These calculated values have been blurred a little, so none is exact

approximate HSE gives an O vacancy next to substitutional F on the O site (V_O–F_O) in zircon-type ZrSiO4 an E(+1/+3) - E_VBM of 3.32 eV. approximate HSE predicts that Al on Hf's site next to Zr on Hf's site in monoclinic HfO2 (space group P21/c) has an E(-1/0) - E_VBM of 1.09 eV. approximate HSE gives B on Al's site next to Si on Al's site in wurtzite AlN (space group P63mc) an E(0/+1) - E_VBM of 4.88 eV. approximate HSE gives substitutional Sr on the Zr site (Sr_Zr) in monoclinic ZrO2 (remark: the host may rearrange around Sr_Zr(+2); the host may rearrange around Sr_Zr(0)) an E(0/+2) - E_VBM of 0.49 eV. approximate HSE predicts that Sn on In's site next to a vacancy of As in CuAu-I ordered InGaAs2 (space group P-4m2) (an ordered alloy) has an E(0/+2) - E_VBM of 0.32 eV. approximate HSE gives an O vacancy next to substitutional Be on the Ga site (V_O–Be_Ga) in beta-Ga2O3 an E(-1/+1) - E_VBM of 3.65 eV. approximate HSE gives Ca on Ga's site next to Ca on Ga's site in wurtzite GaN (space group P63mc) an E(-2/-1) - E_VBM of 0.96 eV. approximate HSE gives Y on Ca's site next to a vacancy of Ca in CaF2 (space group Fm-3m) (remark: the host may rearrange around Y_Ca–v_Ca(+1)) an E(0/+1) - E_VBM of 1.54 eV. approximate HSE predicts that B on Ge's site next to a vacancy of Ge in diamond-cubic Ge (space group Fd-3m) has an E(-1/0) - E_VBM of 0.28 eV. approximate HSE predicts that Al on Y's site next to N on O's site in cubic Y2O3 (space group Ia-3) has an E(+3/+4) - E_VBM of 0.93 eV. approximate HSE predicts that substitutional Zn on the Sn site next to substitutional Zn on the Sn site (Zn_Sn–Zn_Sn) in rutile SnO2 (remark: the host may rearrange around Zn_Sn–Zn_Sn(+2); the host may rearrange around Zn_Sn–Zn_Sn(0)) has an E(0/+2) - E_VBM of -0.15 eV. approximate HSE predicts that a N vacancy next to substitutional Al on the Si site (V_N–Al_Si) in orthorhombic Si2N2O (space group Cmc21) (remark: Al_Si–v_N(+2) can rearrange into a lower defect; Al_Si–v_N can rearrange into a lower defect) has an E(0/+2) - E_VBM of 1.18 eV. approximate HSE predicts that a F interstitial defect next to a Si vacancy (F_i–V_Si) in zinc-blende Si0.5Ge0.5 (space group F-43m) (an ordered alloy) (remark: v_Si–F_i(0) can rearrange into a lower defect; v_Si–F_i(-1) can rearrange into a lower defect) has an E(-1/0) - E_VBM of 0.59 eV. approximate HSE predicts that an O vacancy next to substitutional F on the O site (V_O–F_O) in MgO has an E(+1/+2) - E_VBM of 3.09 eV. approximate HSE predicts that Ga on In's site next to N on O's site in bixbyite In2O3 (space group Ia-3) has an E(0/+1) - E_VBM of 2.05 eV. approximate HSE predicts that substitutional Mg on the Si site next to substitutional Mg on the Si site (Mg_Si–Mg_Si) in 4H-SiC (remark: Mg_Si–Mg_Si can rearrange into a lower defect) has an E(-2/-1) - E_VBM of 1.05 eV. approximate HSE predicts that an O vacancy next to substitutional S on the O site (V_O–S_O) in alpha-quartz SiO2 (space group P3221) (remark: S_O–v_O(-2) has rearranged away from the named sites; the host may rearrange around S_O–v_O(-2)) has an E(-2/-1) - E_VBM of 7.93 eV. approximate HSE predicts that a Si-on-N antisite defect next to substitutional C on the N site (Si_N–C_N) in β-Si3N4 (remark: the host may rearrange around C_N–Si_N(+4); C_N–Si_N(+4) may not be converged; the host may rearrange around C_N–Si_N(+2)) has an E(+2/+4) - E_VBM of 0.16 eV.